Machine-learning estimates for possibly hypothetical materials (not simulated directly)

compound  method  remark  average bond distance [Å]
non-crystalline FeWSiB (atomic ratio Fe:W:Si:B = 62:8:23:7)  ML-r2SCAN  a learned potential made the glass  2.548
Ge:H glass (91 at.% Ge and 9 at.% H, ρ = 2.243 g/cm³)  ML-r2SCAN+rVV10  a learned potential made the glass  2.387
Si20.5Sc15.4O64.1 glass  ML-r2SCAN+rVV10  a learned potential made the glass  1.871
amorphous Hf53Zr31Ta16 oxide  ML-r2SCAN+rVV10  a learned potential made the glass  2.096
non-crystalline CoZrTaCr (atomic ratio Co:Zr:Ta:Cr = 68:16:9:7)  ML-r2SCAN  a learned potential made the glass  2.677
Ta23.2Hf4.8La1.8O70.2 glass  ML-r2SCAN+rVV10  a learned potential made the glass  2.030
Hf15.6Pb14.1Zr5.7Si2.7O62 glass  ML-r2SCAN+rVV10  a learned potential made the glass  2.199
Zr23.8Mg6.8Si5O64.4 glass  ML-r2SCAN+rVV10  a learned potential made the glass  2.065
GeSe glass (atomic ratio Ge:Se = 34:66)  ML-r2SCAN+rVV10  a learned potential made the glass  2.383
amorphous In42Ca36Ga12Sn10 oxide  ML-r2SCAN+rVV10  a learned potential made the glass  2.194
amorphous Ge12Sb4S84  ML-r2SCAN+rVV10  a learned potential made the glass  2.184
Hf–Zn–Ge–O–N glass (27.8 at.% Hf, 5 at.% Zn, 2.9 at.% Ge, 60.5 at.% O and 3.9 at.% N)  ML-r2SCAN+rVV10  a learned potential made the glass  2.084
amorphous Mg67Sn29Ga4 oxide  ML-r2SCAN+rVV10  a learned potential made the glass  2.044
amorphous Si97Ca3 oxide  ML-r2SCAN+rVV10  a learned potential made the glass  1.648
amorphous Bi57Ti25B18 oxide  ML-r2SCAN+rVV10  a learned potential made the glass  2.118
Si21.6P8.5Ca2.6O67.2 glass  ML-r2SCAN+rVV10  a learned potential made the glass  1.679
SbTe glass (atomic ratio Sb:Te = 6:94)  ML-r2SCAN+rVV10  a learned potential made the glass  2.872
Al17.9Ti7.8Ge6B5.6O62.8 glass  ML-r2SCAN+rVV10  a learned potential made the glass  1.786
amorphous Sn68H32 at 2.067 g/cm³  ML-r2SCAN+rVV10  a learned potential made the glass  2.496
amorphous Ta67Sr33 oxide  ML-r2SCAN+rVV10  a learned potential made the glass  2.216
non-crystalline CoNaSi (atomic ratio Co:Na:Si = 75:19:6)  ML-r2SCAN  a learned potential made the glass  2.697
AlCoBO glass (atomic ratio Al:Co:B:O = 20:9:66:5, ρ = 2.638 g/cm³)  ML-r2SCAN+rVV10  a learned potential made the glass  1.896
non-crystalline CoFeP (atomic ratio Co:Fe:P = 39:37:24)  ML-r2SCAN  a learned potential made the glass  2.518
TiSiTe glass (atomic ratio Ti:Si:Te = 15:5:80)  ML-r2SCAN+rVV10  a learned potential made the glass  2.703
GeTeSe glass (atomic ratio Ge:Te:Se = 42:29:29)  ML-r2SCAN+rVV10  a learned potential made the glass  2.560
amorphous Se79Sn21 oxide  ML-r2SCAN+rVV10  a learned potential made the glass  1.917
SiC:H glass (75 at.% Si, 15 at.% C and 10 at.% H, ρ = 2.440 g/cm³)  ML-r2SCAN+rVV10  a learned potential made the glass  2.207
Zr20.3Sn13O66.7 glass  ML-r2SCAN+rVV10  a learned potential made the glass  2.115
non-crystalline CoTaB (atomic ratio Co:Ta:B = 60:21:19)  ML-r2SCAN  a learned potential made the glass  2.505
amorphous Ti43W29Ni28 oxide  ML-r2SCAN+rVV10  a learned potential made the glass  1.926
LaH glass (atomic ratio La:H = 81:19, ρ = 2.286 g/cm³)  ML-r2SCAN+rVV10  a learned potential made the glass  2.956
Zn32.6In9.8Sc4.2O53.5 glass  ML-r2SCAN+rVV10  a learned potential made the glass  2.038